Neural-network predictions for known or invented materials (not first-principles results).

Calculations on Ir2GaSi (space group No. 221) with ML-r2SCAN yield a log moment slope with log volume of 1.62.

Calculations on P2/c ScTaO4(010) on P-1 HfZrO4(001) [baddeleyite (001)] with ML-r2SCAN+rVV10 yield an interface dipole of -0.58 eV.

With ML-r2SCAN, we obtain for Ce2PdIn8 (space group No. 123) a rms Fermi velocity of 4.98 ×10⁵ m/s.

With ML-r2SCAN+rVV10, we obtain for Ba6ScInNiPt (space group No. 64) a lowest plasma frequency of 1.24 eV.